Estimates for ideal, clean interfaces

## PaN(100)/cubic C(110) junction
surrogate r2SCAN+rVV10 results
remark: this method failed a lab check: work of separation
separation work: 3.8 J/m2

## Nb$_2$O$_5$(100)/Cr$_2$O$_3$(01$\bar{1}$2) junction
surrogate r2SCAN+rVV10 results
separation work: 2.7 J/m2

## Cmcm YGe(111) on P63/mmc MoSe2(0001)
surrogate r2SCAN+rVV10 results
remark: this method failed a lab check: work of separation
separation work: 0.6 J/m2

## PrOBr(001)/MgSb$_2$O$_6$(001) junction
surrogate r2SCAN+rVV10 results
separation work: 0.6 J/m2

## Fm-3m Co(100) on Pm-3m SrTl(110)
surrogate r2SCAN+rVV10 results
separation work: 2.1 J/m2

## Cmcm Zr3AlN(021) on P63/mmc Zn(0001)
surrogate r2SCAN+rVV10 results
separation work: 2.7 J/m2

## Pd$_3$S(111)/Ti$_5$Al$_2$C$_3$(0001) junction
surrogate r2SCAN+rVV10 results
separation work: 4.4 J/m2

## FeCo(110)/ScAlN$_2$(010) [wurtzite (10-10)] junction
surrogate r2SCAN+rVV10 results
remark: this method failed a lab check: work of separation
separation work: 2.1 J/m2

## Pt$_2$Si(101)/PtGe$_2$(110) junction
surrogate r2SCAN+rVV10 results
separation work: 2 J/m2

## TmAu(100)/Ge(100) junction
surrogate r2SCAN+rVV10 results
remark: this method failed a lab check: work of separation
separation work: 2.6 J/m2

## ZrRh$_3$(110)/Ni(110) junction
surrogate r2SCAN+rVV10 results
separation work: 3.9 J/m2

## Ca$_2$GeO$_4$(100)/MgAl$_2$C$_2$(10$\bar{1}$1) junction
surrogate r2SCAN+rVV10 results
separation work: 1.5 J/m2

## Ti$_2$AlC(0001)/Ir(111) junction
surrogate r2SCAN+rVV10 results
separation work: 6.3 J/m2

## LaPb$_3$(100)/LaMg$_3$(100) junction
surrogate r2SCAN+rVV10 results
separation work: 1.6 J/m2

## Nb$_2$B$_3$(010)/InGaP$_2$(100) [zincblende (110)] junction
surrogate r2SCAN+rVV10 results
remark: this method failed a lab check: work of separation
separation work: 2.7 J/m2

## TlCl(100)/Bi$_2$SiO$_5$(100) junction
surrogate r2SCAN+rVV10 results
separation work: 0.3 J/m2

## MoSe$_2$(0001)/LaRhO$_3$(110) junction
surrogate r2SCAN+rVV10 results
separation work: 0.7 J/m2

## diamond-type C(110)–Pt(001) interface
surrogate r2SCAN+rVV10 results
remark: this method failed its lab check
ideal work of separation (W$_{sep}$): 4.4 J/m2

## ZrSi(010)/Si$_3$Ge(110) [diamond structure (100)] junction
surrogate r2SCAN+rVV10 results
remark: this method failed a lab check: work of separation
separation work: 2.6 J/m2

## SrSb$_2$O$_6$(10$\bar{1}$1)/KErS$_2$(0001) junction
surrogate r2SCAN+rVV10 results
separation work: 0.4 J/m2

## Ag$_2$F(01$\bar{1}$1)/PtGeSe(010) junction
surrogate r2SCAN+rVV10 results
remark: this method failed a lab check: work of separation
separation work: 1 J/m2

## Pt$_2$Si(101)/SrZrN$_2$(10$\bar{1}$4) junction
surrogate r2SCAN+rVV10 results
remark: this method failed a lab check: work of separation
separation work: 1.7 J/m2

## TaN(10$\bar{1}$0) (P$\bar{6}$m2)/ScAl$_3$(110) junction
surrogate r2SCAN+rVV10 results
separation work: 2.6 J/m2

## RuAl(100)/CuAu(101) junction
surrogate r2SCAN+rVV10 results
separation work: 3.5 J/m2